potassium magnesium indium phosphide (KMgInP2) in C2/m was studied in ML-r2SCAN, where its ε_∞ equals 6.56.
strontium manganese lead oxide (Sr2MnPbO6) in R-3m was studied in ML-r2SCAN and HSE06, where its ε_∞ equals 5.22.
Within ML-HSE06, lithium beryllium tin sulfide (Li2BeSnS4) in I-42m is found to have an ε_∞ of 4.68.
gadolinium niobium oxide (GdNbO3) in Pc was studied in ML-HSE06, where its ε_∞ equals 6.71.
BaGaAlSe4 in P4/nbm was studied in ML-r2SCAN and r2SCAN+rVV10, where its ε_∞ equals 5.15.
Within ML-HSE06, on the structure from r2SCAN+U, cobalt dioxide (CoO2) in I41/amd is found to have an ε_∞ of 8.9.
K2PbB2S6 in P-1 was studied in ML-r2SCAN, where its high-frequency dielectric constant ε_∞ (r2SCAN) equals 4.99.
Within ML-HSE06, on the structure from r2SCAN+U, CrMgO6Te2 in P3 is found to have an ε_∞ of 3.94.
Within ML-HSE06, gadolinium copper oxide (GdCuO3) in R-3c is found to have an ε_∞ of 9.5.
O13Re2Sb4 in P-1 was studied in ML-HSE06, where its ε_∞ equals 4.25.
Within ML-r2SCAN, rubidium magnesium aluminum hydride (RbMgAlH6) in Imma is found to have an ε_∞ of 3.35.
Be3InMg3Se9Y in Pmc21 was studied in ML-r2SCAN and r2SCAN+rVV10, where its ε_∞ equals 5.77.